At the ML-r2SCAN+rVV10 level, HgZn2Te2Se (Cmc21) shows a hole mass of 0.57 m_e. According to ML-r2SCAN, GeTeS (P21/c) has a shear modulus of 7.5 GPa. According to ML-r2SCAN, Fe2Al5Ge3(-111) surface (P1) has a surface energy of 1.15 J/m². According to ML-r2SCAN with HSE06 band edges, C vacancy in Mg2C (Fm-3m) (in the growth that favours it most) (remark: further charges may be stable) has a formation energy with Fermi level in mid gap of 0.96 eV. At the ML-r2SCAN level, YRh5/CdZnTe2(110) shows an interface energy of -0.26 J/m². According to ML-r2SCAN+rVV10, Mo(110) (Im-3m) on top of Pd3S(001) (Cmcm) (remark: this method failed a lab check) has a work of separation of 3.84 J/m². At the ML-r2SCANh level, Li2Ti5Mo3O20 (Pnc2) (remark: without LO-TO splitting) shows a highest zone-center phonon frequency of 994 cm⁻¹. At the ML-r2SCAN+rVV10 level, Na3Ba2SrAs2P (Amm2) shows a hole mass of 0.51 m_e. According to ML-r2SCAN+rVV10, amorphous B22.6Sr8.1Si8.1Zn1.6O59.7 (remark: a learned potential made the glass) has a density of 2.85 g/cm³. At the ML-r2SCAN+rVV10 level, Nd6SiSnPt10 (P4/nmm) shows a bulk modulus of 127 GPa. According to ML-r2SCAN+rVV10, the TiS2/single-layer MoS2 junction has a unrelaxed work of separation of 0.28 J/m². According to ML-r2SCAN+rVV10, amorphous Si26Ti5Zr2.3O66.7 (remark: a learned potential made the glass) has a Young's modulus of 64 GPa.